ML estimates for possibly hypothetical materials:

crystal & symmetry & case & functional & electron affinity [eV] \\
\hline
LaY2TaO7 & Cmcm & (110) surface, from the bulk band edges & ML-DFT-r2SCAN & 2.07 \\